# Predictions of a model fitted to DFT for known or invented materials (not simulated directly)

tetragonal Ca₂HfO₄ in I4/mmm, (001) surface plane, from the bulk band edges by ML-HSE06 => ionization energy 5.46 eV
trigonal FrLaNb₂O₇ in P3, (112̄0) surface plane, from the bulk band edges by ML-HSE06 => ionization energy 7.20 eV
Be3ReO3N2H in Pm, (110) surface, from the bulk band edges by ML-r2SCAN+rVV10 => ionization energy 5.04 eV
orthorhombic LiBiCuSbS₄ in Pmn2₁, (001) surface plane, from the bulk band edges by ML-HSE06 => ionization energy 5.75 eV
orthorhombic SrY₂ZnO₅ in Pnma, (100) surface plane, from the bulk band edges by ML-HSE06 => ionization energy 5.27 eV
trigonal ZrSO in P3̄m1, (0001) surface plane, from the bulk band edges by ML-HSE06 => ionization energy 7.43 eV
SrGaO4 in P-1, (100) surface, from the bulk band edges by ML-r²SCAN => ionization energy 5.76 eV
monoclinic Mg₆TeS₅ in C2/m, (111) surface plane, from the bulk band edges by ML-r²SCAN => ionization energy 5.16 eV
orthorhombic CoSc₂IO₈ in Cmmm, (010) surface plane, from the bulk band edges by ML-r²SCAN => ionization energy 7.27 eV
monoclinic CaTiF₅ in C2/c, (001) surface plane, from the bulk band edges by ML-HSE06 => ionization energy 6.61 eV
Zn2(BO3)Br in R-3c, (01-12) surface, from the bulk band edges by ML-r²SCAN => ionization energy 7.62 eV
orthorhombic CrN in Immm, (011) surface plane, from the bulk band edges by ML-HSE06 => ionization energy 5.74 eV
rhombohedral Mg₂Al₃VS₈ in R3̄m, (022̄1) surface plane, from the bulk band edges by ML-r²SCAN => ionization energy 5.87 eV
monoclinic Mn₂Ge₂O₇ in C2/m, (010) surface plane, from the bulk band edges by ML-HSE06 => ionization energy 7.42 eV
LiTiMoO4 in Cmcm, (110) surface, from the bulk band edges by ML-HSE06 => ionization energy 4.77 eV
triclinic Zn₂PN₃ in P1̄, (1̄12) surface plane, from the bulk band edges by ML-HSE06 => ionization energy 6.37 eV